Rough figures, taken from calculations and perturbed at random.

If you need the trap level E_t − E_v (+/0) for the Sn–vacancy complex (Sn_In–V_In) in InP (remark: Sn_In–v_In(+1) can rearrange into a lower defect; Sn_In–v_In(0) can rearrange into a lower defect; Sn_In–v_In can rearrange into a lower defect), approximate hybrid DFT (HSE06) gives about 0.1 eV.
According to approximate hybrid DFT (HSE06), the binding energy E_b for neutral pair from neutral constituents (energy cost of separating the pair) for the vacancy–H complex (V_S–H_i) in tungstenite (WS2) (P6_3/mmc, #194) equals 2.18 eV.
The approximate HSE06 (VASP, unrelaxed) prediction for the segregation energy relative to the bulk of the Si/amorphous Ti0.50Si0.50 interface (sample 23) with Ga in place of Si at site 1 of layer 1 (neighboring atoms: 1 Ti and 4 Si) is about -1.1 eV.
Property: minimum energy found with respect to the nearest pair for charge -1 and defect–defect distance 4.37 Å; system: the Y–Zn complex (Y_Al–Zn_Al) in AlN; approximate DFT (r2SCAN) value: about 0.04 eV.
The binding energy E_b for neutral pair from neutral constituents (energy cost of separating the pair) that approximate hybrid DFT (HSE06) assigns to the C–F complex (C_O–F_O) in α-Al2O3 is about 4.8 eV.
This section concerns the F–Sc complex (F_O–Sc_Hf) in monoclinic HfO2 (remark: at or just beyond a band edge in HSE06), whose trap level E_t − E_v (-/2-) in approximate hybrid DFT (HSE06) is 6.35 eV.
The approximate r²SCAN+rVV10 with HSE06 band edges valence-band edge of the film above that of the substrate for LaNbO4(110) (C2/c) on a TiNb3O6(11-20) (R-3) substrate is about -2.24 eV.
Method: approximate r²SCAN+rVV10; property: unrelaxed W_sep; structure: the Ti(0001)–1L ZrNCl interface (remark: the sheet didn't stay whole); value: about 1.45 J/m².
The entry for the La–F complex (La_Hf–F_i) in monoclinic HfO2 (P2_1/c, #14) (remark: the host may rearrange around La_Hf–F_i(0)) records the approximate DFT (r2SCAN) trap level E_t − E_v (0/2-) as about 1.2 eV.
The binding energy E_b for neutral pair from neutral constituents (energy cost of separating the pair) obtained with approximate hybrid DFT (HSE06) for Al on Ga's site next to interstitial O in InGaZnO4 (P2/m, an ordered alloy) is 0.49 eV.
The table lists the approximate DFT (r2SCAN) trap level E_t − E_v (+/0) for the Hf–Hf complex (Hf_Y–Hf_Y) in cubic Y2O3 as 4.26 eV.
System: vacancy-mediated Ge diffusion on the Ti sublattice in hcp Ti; functional: approximate DFT (r2SCAN); Q_d: 2.84 eV.
The approximate hybrid DFT (HSE06) data give the binding energy E_b for neutral pair from neutral constituents (energy cost of separating the pair) for Si on Zr's site next to Ti on Zr's site in monoclinic ZrO2 (P21/c) as -0.20 eV.
The entry for Mn in place of Al, Ga or In at the interface of In0.5Al0.5P on In0.5Ga0.5P(001) (1.55×10¹⁴ per cm²) records the approximate DFT (r2SCAN) solute energy relative to the main interface site (substituted for Ga, second atomic layer on the In0.5Ga0.5P side) as 0.00 eV.
For the interface segregation energy E_seg with respect to bulk Si for As in place of Ge or Si at the interface of Si0.5Ge0.5 on Si(111) (1.95×10¹⁴ per cm²) (remark: the alloy is an ordered stand-in), the approximate hybrid DFT (HSE06) value is 0.0 eV.
Applied to the Mg–vacancy complex (Mg_Al–V_Al) in AlN (remark: Mg_Al–v_Al(+2) can rearrange into a lower defect; the host may rearrange around Mg_Al–v_Al(+2); Mg_Al–v_Al can rearrange into a lower defect), approximate PBE0 gives the metastable trap level E_t − E_v (2+/+) as 0.54 eV.
The approximate hybrid DFT (HSE06) prediction for the binding energy E_b for neutral pair from neutral constituents (energy cost of separating the pair) of the N–H complex (N_O–H_i) in anatase (TiO2) is about 2.5 eV.
